At the ML-DFT-r2SCAN level, CdSe(000$\bar{1}$) contacted by Ta shows an interface energy of 0.08 J/m².
According to ML-DFT-r2SCAN, Cd$_{2}$SeTe(110) contacted by VPd$_{2}$ has an interface energy of 0.62 J/m².
According to ML-DFT-r2SCAN, c-BN(110) contacted by ZrRu has an interface energy of 3.11 J/m².
At the ML-DFT-r2SCAN level, AlAs(001) contacted by ScRh$_{3}$ shows an interface energy of 0.03 J/m².
According to ML-DFT-r2SCAN, 4H-SiC(0001) contacted by Pd$_{3}$Sn has an interface energy of 1.06 J/m².
At the ML-DFT-r2SCAN level, Ge(001) contacted by MgIn shows an interface energy of 0.51 J/m².
At the ML-DFT-r2SCAN level, GaN(0001) contacted by ZrAs shows an interface energy of 0.50 J/m².
According to ML-DFT-r2SCAN, CdZnTe$_{2}$(110) contacted by Nb$_{3}$Ir has an interface energy of 1.19 J/m².
At the ML-DFT-r2SCAN level, Ge(001) contacted by WRh$_{3}$ shows an interface energy of 0.30 J/m².
At the ML-DFT-r2SCAN level, In$_{2}$AsP(001) contacted by Nb$_{3}$Ir shows an interface energy of 0.49 J/m².
At the ML-DFT-r2SCAN level, BAs(110) contacted by Er$_{3}$Si$_{5}$ shows an interface energy of 0.16 J/m².
According to ML-DFT-r2SCAN, CdSe(000$\bar{1}$) contacted by ZrCu$_{5}$ has an interface energy of 0.05 J/m².
According to ML-DFT-r2SCAN, LuB2 on Si(110) has an interface energy of 1.18 J/m².
At the ML-DFT-r2SCAN level, BeCu on Ge(111) shows an interface energy of 1.06 J/m².
According to ML-DFT-r2SCAN, ScZn on Si(001), with segregated Mo has an interface energy of 0.05 J/m².
At the ML-DFT-r2SCAN level, α-Ga$_{2}$O$_{3}$(0001) contacted by Zr$_{2}$Pd shows an interface energy of -4.24 J/m².
At the ML-DFT-r2SCAN level, CdTe(001) contacted by Fe$_{3}$Si shows an interface energy of 2.03 J/m².
At the ML-DFT-r2SCAN level, α-Ga$_{2}$O$_{3}$(11$\bar{2}$0) contacted by ErSi shows an interface energy of -5.13 J/m².
According to ML-DFT-r2SCAN, Ge(110) contacted by CuSe$_{2}$ has an interface energy of 0.22 J/m².
According to ML-DFT-r2SCAN, BP(001) contacted by TiZn$_{3}$ has an interface energy of 0.98 J/m².
According to ML-DFT-r2SCAN, Mo3Os on GaN(0001) has an interface energy of 1.92 J/m².
According to ML-DFT-r2SCAN, Os on CdSe(0001) has an interface energy of 1.94 J/m².
At the ML-DFT-r2SCAN level, In$_{2}$AsP(001) contacted by NbRh shows an interface energy of 0.26 J/m².
At the ML-DFT-r2SCAN level, CdTe(001) contacted by HfRh shows an interface energy of 0.45 J/m².
At the ML-DFT-r2SCAN level, CaSi2 on GaAs(001) shows an interface energy of -0.50 J/m².
At the ML-DFT-r2SCAN level, GaAs(001) contacted by YB$_{12}$ shows an interface energy of 1.61 J/m².
At the ML-DFT-r2SCAN level, Ge(111) contacted by Cr shows an interface energy of 1.29 J/m².
At the ML-DFT-r2SCAN level, MoAl5 on Si(110) shows an interface energy of 1.14 J/m².
According to ML-DFT-r2SCAN, EuSi2 on AlN(0001) has an interface energy of 1.59 J/m².
At the ML-DFT-r2SCAN level, CdZnTe$_{2}$(001) contacted by ErSi shows an interface energy of -0.12 J/m².
At the ML-DFT-r2SCAN level, AlGaSb$_{2}$(001) contacted by Ta$_{5}$Si$_{3}$ shows an interface energy of 1.39 J/m².
At the ML-DFT-r2SCAN level, YTe on Si(110), with segregated Hf shows an interface energy of 0.34 J/m².